Estimated by a model fitted to DFT

| compound | space group | case | method | remark | result |
|---|---|---|---|---|---|
| monoclinic hafnium oxide | - | vacancy-assisted diffusion of substitutional Ba on Hf sites, q=-6 | surrogate r2SCAN meta-GGA | - | migration barrier 3.22 eV |
| 4H-SiC | P63mc | O on C's site next to interstitial K | ML-HSE06 hybrid DFT | shallow levels aren't counted | (+3/+2) triple donor level above the valence band 1.15 eV |
| alpha-alumina | R3̄c, No. 167 | Be-Zn pair (Be_Al–Zn_Al) | estimated HSE06 hybrid DFT | shallow levels aren't counted | (+2/+1) double donor level above the valence band 0.19 eV |
| diamond cubic silicon | Fd3̄m, No. 227 | Ag-Al pair (Ag_Si–Al_Si) | surrogate HSE06 hybrid DFT | shallow levels aren't counted | (+1/0) donor level above the valence band 0.11 eV |